# Surrogate-model predictions for possibly hypothetical materials (not first-principles results)

triclinic CaIn₂O₄ (space group P1, #1) by ML-r2SCAN => valence-band density-of-states effective mass 8.6 m₀
Ba3Na2InCuP4 (space group Pnma) by ML-r2SCAN => valence-band density-of-states effective mass 1.21 m₀
rhombohedral F₇NSi (space group R3m, #160) by ML-r2SCAN+rVV10 => valence-band density-of-states effective mass 27.4 m₀
monoclinic As₂CsO₈Ta (space group C2/m, #12) by ML-r2SCAN => valence-band density-of-states effective mass 8.4 m₀